Estimates for ideal, clean interfaces

We ran estimated r2SCAN+rVV10 on the ReB2(11−20)–Ni(001) interface (remark: this method has passed no lab check, and failed one on pairs that react) and found that its work of separation is 4.9 J/m². We ran estimated r2SCAN+rVV10 on a film of LaRh2(110) on NaI(110) (remark: this method failed a lab check: work of separation) and found that its work of separation is 0.7 J/m². We ran estimated r2SCAN+rVV10 on I4/mmm Gd2BiO2(001) on I4/mcm AgAuF4(100) (remark: this method failed a lab check: work of separation) and found that its work of separation is 5.9 J/m². We ran estimated r2SCAN+rVV10 on a film of RuAl(111) on IrSi(011) and found that its work of separation is 4.6 J/m². We ran estimated r2SCAN+rVV10 on a film of LaPb3(111) on SrAu2O4(100) (remark: this method failed a lab check: work of separation) and found that its work of separation is 2.6 J/m². When a film of HfIr3(111) on NdPdBi(110) is calculated with estimated r2SCAN+rVV10 (remark: this method failed a lab check: work of separation), the work of separation is 3 J/m². When a film of Ti6O(10-10) on W2C(010) is calculated with estimated r2SCAN+rVV10, the work of separation is 6.8 J/m². When a film of AuZn(111) on V6C5(0001) is calculated with estimated r2SCAN+rVV10, the work of separation is 2.6 J/m². We ran estimated r2SCAN+rVV10 on a film of PtTe2(0001) on Ni3Si(111) and found that its work of separation is 1.6 J/m². When Fd-3m LiGa(111) on Ibam V6Si5(011) is calculated with estimated r2SCAN+rVV10, the work of separation is 1.7 J/m². When the HfGeO4(112)–Ni(001) interface is calculated with estimated r2SCAN+rVV10 (remark: this method failed a lab check: a work of adhesion's change between two substrates), the work of separation is 2.2 J/m². We ran estimated r2SCAN+rVV10 on a film of Co3O4(100) on orthorhombic BaTiO3(100) and found that its work of separation is 2.4 J/m². When a film of PtGe2(101) on Ti3AlC(100) is calculated with estimated r2SCAN+rVV10, the work of separation is 2.7 J/m². When Pm-3m Ba3SnO(111) on P21/m PbTi3O7(001) is calculated with estimated r2SCAN+rVV10 (remark: this method failed a lab check: work of separation), the work of separation is 1.9 J/m². When a film of LaPb3(110) on Nb3Ge(110) is calculated with estimated r2SCAN+rVV10, the work of separation is 2.9 J/m². We ran estimated r2SCAN+rVV10 on a film of LaSb(100) on GaO2H(100) (remark: this method failed a lab check: work of separation) and found that its work of separation is 0.9 J/m².